Q: What does ML-r²SCAN on a learned potential's paths give for chromium vacancy diffusion in Cr3Si (trichromium silicide) (#223) (path: the easiest)?
A: The migration barrier is 1.3 eV.

Task: estimate the ML-HSE06 on a learned potential's paths result for yttrium vacancy diffusion in Y5Sb2Au3O15 (#6) (ion charge: 3, path: the easiest).
Answer: migration barrier 2.4 eV

Q: What does ML-r²SCAN on a learned potential's paths give for magnesium vacancy diffusion in Rh3Mg9La (#12) (path: the easiest)?
A: The migration barrier is 0.5 eV.

Q: What does ML-r²SCAN on a learned potential's paths give for Lu migration by the vacancy mechanism in Lu2HfZrO7 (P3m1) (charge: 3, path: the easiest)?
A: The migration barrier is 2.4 eV.

Q: What does ML-HSE06 on a learned potential's paths give for arsenic vacancy diffusion in Th2AsON (#156) (ion charge: 2, path: the easiest)?
A: The migration barrier is 2.0 eV.

Task: estimate the ML-r²SCAN+rVV10 on a learned potential's paths result for lithium vacancy diffusion in Li2SiSe3 (#9) (ion charge: 1, path: the easiest).
Answer: migration barrier 0.3 eV

Q: What does ML-HSE06 on a learned potential's paths give for oxygen vacancy diffusion in C5H5CuN3O5 (#62) (ion charge: -2, path: the easiest)?
A: The migration barrier is 0.8 eV.

Q: What does ML-r²SCAN on a learned potential's paths give for Cu migration by the interstitial mechanism in CuInO2 (R-3m) (charge: 1, path: the easiest)?
A: The migration barrier is 0.1 eV.

Task: estimate the ML-HSE06 on a learned potential's paths result for nitrogen vacancy diffusion in AlAcN2 (#14) (ion charge: -3, path: the easiest).
Answer: migration barrier 1.3 eV

Task: estimate the ML-r²SCAN on a learned potential's paths result for germanium vacancy diffusion in HfGe2 (hafnium digermanide) (#70) (path: the easiest).
Answer: migration barrier 0.3 eV

Task: estimate the ML-r²SCAN+rVV10 on a learned potential's paths result for selenium interstitial migration in Bi2Se3 (bismuth selenide) (#166) (path: the easiest).
Answer: migration barrier 0.7 eV

Q: What does ML-HSE06 on a learned potential's paths give for calcium interstitial migration in BiCa3N (#221) (ion charge: 2, path: the easiest)?
A: The migration barrier is 0.3 eV.

Task: estimate the ML-r²SCAN on a learned potential's paths result for fluorine vacancy diffusion in CrOF (#166) (ion charge: -1, path: the easiest).
Answer: migration barrier 1.2 eV

Task: estimate the ML-r²SCAN+U on a learned potential's paths result for zinc vacancy diffusion in VZnO3 (#14) (ion charge: 3, path: the easiest).
Answer: migration barrier 0.8 eV

Q: What does ML-r²SCAN on a learned potential's paths give for lead vacancy diffusion in Pb2HgSb2 (#139) (path: the easiest)?
A: The migration barrier is 0.7 eV.

Q: What does ML-r²SCAN on a learned potential's paths give for oxygen vacancy diffusion in Cd3Zn3Tb2SO8 (#15) (ion charge: -2, path: the easiest)?
A: The migration barrier is 1.0 eV.

Q: What does ML-r²SCAN on a learned potential's paths give for iridium vacancy diffusion in Ir7Ru (#225) (path: the easiest)?
A: The migration barrier is 2.6 eV.

Q: What does ML-r²SCAN on a learned potential's paths give for indium vacancy diffusion in Ga13InCa3O24 (#62) (ion charge: 3, path: the easiest)?
A: The migration barrier is 2.2 eV.

Q: What does ML-r²SCAN on a learned potential's paths give for barium vacancy diffusion in Ti4Hg3BaO12 (#123) (ion charge: 2, path: the easiest)?
A: The migration barrier is 4.5 eV.

Q: What does ML-HSE06 on a learned potential's paths give for Sr migration by the vacancy mechanism in SrGaAsTe (Cmc21) (path: the easiest)?
A: The migration barrier is 0.8 eV.

Task: estimate the ML-HSE06 on a learned potential's paths result for calcium vacancy diffusion in CaGe2O5 (#15) (ion charge: 2, path: the easiest).
Answer: migration barrier 3.3 eV

Q: What does ML-r²SCAN on a learned potential's paths give for N migration by the vacancy mechanism in Mn3FeN (Pm-3m) (path: the easiest)?
A: The migration barrier is 2.3 eV.

Q: What does ML-r²SCAN on a learned potential's paths give for La migration by the vacancy mechanism in LaCu3S3 (P-31m) (charge: 2, path: the easiest)?
A: The migration barrier is 1.6 eV.

Q: What does ML-HSE06 on a learned potential's paths give for tellurium vacancy diffusion in Cu4GaTaTe5S (#146) (ion charge: -2, path: the easiest)?
A: The migration barrier is 1.4 eV.

Q: What does ML-HSE06 on a learned potential's paths give for oxygen vacancy diffusion in Sc2Ba3O5Se (#123) (ion charge: -2, path: the easiest)?
A: The migration barrier is 0.6 eV.

Q: What does ML-r²SCAN on a learned potential's paths give for zinc interstitial migration in Zn3Co2 (#164) (path: the easiest)?
A: The migration barrier is 0.2 eV.

Q: What does ML-r²SCAN on a learned potential's paths give for Ru migration by the interstitial mechanism in TiRu3 (Pm-3m) (path: the easiest)?
A: The migration barrier is 0.4 eV.

Q: What does ML-r²SCAN+rVV10 on a learned potential's paths give for lithium interstitial migration in FeLi2KO3 (#8) (ion charge: 2, path: the easiest)?
A: The migration barrier is 0.4 eV.

Q: What does ML-r²SCAN+U on a learned potential's paths give for gallium vacancy diffusion in GaBiO3 (#26) (ion charge: 2, path: the easiest)?
A: The migration barrier is 2.1 eV.

Q: What does ML-r²SCAN on a learned potential's paths give for nitrogen interstitial migration in InY2CaN (#123) (path: the easiest)?
A: The migration barrier is 1.3 eV.

Q: What does ML-r²SCAN on a learned potential's paths give for tantalum interstitial migration in Ta3FeTi2 (#20) (path: the easiest)?
A: The migration barrier is 0.4 eV.

Q: What does ML-r²SCAN on a learned potential's paths give for Y migration by the vacancy mechanism in YAlO3 (Pnma) (charge: 3, path: the easiest)?
A: The migration barrier is 4.2 eV.